Cr₂V₂O₇ (#2) by ML-r²SCAN+U → net magnetic moment 0.47 μB/atom
AlSiGa₃ (#62) by ML-r2SCAN meta-GGA → net magnetic moment 0.00 μB/atom